RbVF3 in R3; ML-HSE06; ε∞ 2.28
Rb5SiO4(OH) in C2/m; ML-HSE06; ε∞ 2.48